Properties predicted by machine learning for possibly hypothetical materials (not first-principles results)

Crystal, Symmetry, Case, Theory, Remark, Result
ZnSe/GaAsP (6.25% P) on a (001) GaAs substrate, -, -, ML-HSE06 + spin-orbit coupling, this method failed a lab check, ΔE_c (GaAs0.9375P0.0625 relative to ZnSe) -0.08 eV
La2Fe17(10-11), R-3m, -, ML-r2SCAN, -, work function φ 3.35 eV
LaScO3/Ba0.5Sr0.5TiO3 on a (001) K0.5Ag0.5Nb0.75Sb0.25O3 substrate, -, -, an ML model of a dielectric-dependent hybrid + spin-orbit coupling, this method failed a lab check, ΔE_v (LaScO3 relative to Ba0.5Sr0.5TiO3) -0.28 eV
TeSe2, R-3m, substitutional F impurity at the Te site (F_{Te}), ML-HSE06, further charges may be stable, E(+/0) - E_VBM 0.35 eV
LaGaTeO6, P312, -, ML-r2SCAN, -, estimated electronic band gap 4.11 eV
TbZr2Y2, P4/mbm, -, ML-r2SCAN, 4f levels left out, estimated electronic band gap 0.00 eV
Hf3Co8Zn(0001), R3m, -, ML-r2SCAN, -, E_surf 2.22 J m-2
Sc8Ga2Sn, C2/m, -, ML-r2SCAN, -, ω_p 1.46 eV